Learned estimates of DFT results for real and hypothetical materials

Q: What does ML-r2SCAN give for K2SrTaO4F (space group Cmcm, No. 63)?
A: The mean electron effective mass is 0.64 electron masses.

Q: What does ML-r2SCAN give for Sr10Mg5W4MoO30 (space group P-1, No. 2)?
A: The mean electron effective mass is 2.04 electron masses.